| crystal | symmetry | method | CIE 1976 lightness |
|---|---|---|---|
| AgNiCa$_{2}$N | P4/mmm, #123 | ML-r2SCAN meta-GGA | 74.9 |
| ScCaTe | P6$_{3}$/mmc, #194 | ML-r2SCAN meta-GGA | 64.2 |